Neither calculated nor measured, every value below is a machine-learned model's estimate of what the named method would find. Some random noise has been added.

The short answer is that the surrogate DFT (r2SCAN) segregation energy per atom (most stable interface position minus a position inside the semiconductor) for the iron interstitial at the interface of ScGe on SiGe (100) (remark: an idealized interface) is about -1.7 eV.
Surrogate DFT (r2SCAN) | a substitutional selenium atom located at the Si (111)/BaGe (relaxed from COD 2311050) boundary (remark: an idealized interface) | dopant segregation energy | -2.1 eV
As for interstitial oxygen in the interfacial region of NiSi/SiGe (100) (remark: an idealized interface), the interfacial dopant segregation energy with surrogate DFT (r2SCAN) comes out at -2.0 eV.
The predicted bulk-to-interface segregation energy for the EuSi$_2$/SiGe (100) heterointerface hosting beryllium occupying one Si site (remark: an idealized interface), using surrogate DFT (r2SCAN), is -0.9 eV.
Here the dopant segregation energy (positive if the dopant prefers the semiconductor interior to every interface site) for the Ir$_2$Si/Si (111) heterointerface hosting an interstitial copper atom (remark: an idealized interface) is given by surrogate DFT (r2SCAN) as about -1.41 eV.
Note on the S_i defect at the junction of GdSi and Ge (110) (remark: an idealized interface): segregation energy (negative when the best interface site is more stable than a site inside the semiconductor) with surrogate DFT (r2SCAN) is -2.4 eV.
Surrogate DFT (r2SCAN) puts the segregation energy (negative when the best interface site is more stable than a site inside the semiconductor) for boron at a site normally held by Ge placed at the BaSi-on-Ge (111) interface (remark: an idealized interface) at about -0.25 eV.
Question: For a single platinum interstitial in the interfacial region of Zr/Ge (100) (remark: an idealized interface), what is the segregation energy (dopant energy at the best interface site minus that inside the semiconductor) in surrogate DFT (r2SCAN)? Answer: -3.0 eV.
What does surrogate DFT (r2SCAN) give for the segregation energy (dopant energy at the best interface site minus that inside the semiconductor) of a substitutional carbon atom at the plane of contact between Pd$_2$As and Si (100) (remark: an idealized interface)? about -0.41 eV.
The surrogate DFT (r2SCAN) segregation energy (final minus initial energy as the dopant leaves the semiconductor interior for the best interface site) for an interstitial niobium atom at the junction of Pt$_2$Ge and Si (111) (remark: an idealized interface) is -1.9 eV.
Surrogate DFT (r2SCAN) | nitrogen on a host lattice site placed at the TiSi (FeB type)-on-SiGe (110) interface (remark: an idealized interface) | segregation energy (final minus initial energy as the dopant leaves the semiconductor interior for the best interface site) | about -3.3 eV
